# Values estimated by a neural network for known or invented materials (not calculations)

Within ML-DFT-PBEsol, Sc4Au5In (P-42_1m, No. 113) is found to have a bulk resistivity at room temperature of 36 uOhm cm.
a stack with a mixed oxide of titanium (50%) and yttrium (50%) between amorphous SiO2 and amorphous HfO2 was studied in ML-DFT (r2SCAN) (remark: a learned potential made the glass; this method failed a lab check; the HfO2 is largely crystalline), where its ΔVT equals -0.18 V.
Within ML-DFT (r2SCAN), the (11-20) surface of V4C2AsS (P-6m2) is found to have a work function of 3.9 eV.
Within ML-DFT (r2SCAN), F in an hcp Co matrix (T = 800 K) is found to have a free energy of grain boundary segregation of -1.1 eV.